Estimates, from a fitted model

ML-estimated enthalpy of formation ΔH_f [eV/atom]
Np$_2$S$_5$ is -1.55
ThIrO4 [I41/amd] is -2.50
ThAu is -0.70
ThSn$_6$Se$_6$S$_8$ is -0.66